GaN/a-ErAlO₃ interface by ML-r²SCAN with hybrid band edges (remark: a learned potential made the glass; this method failed a lab check; 4f levels left out) => CBO (ErAlO₃ relative to GaN) 1.92 eV
GaN/a-Hf₀.₈Ca₀.₂O₁.₈ interface by ML-r²SCAN with hybrid band edges (remark: a learned potential made the glass; this method failed a lab check) => CBO (Hf₀.₈Ca₀.₂O₁.₈ relative to GaN) 1.95 eV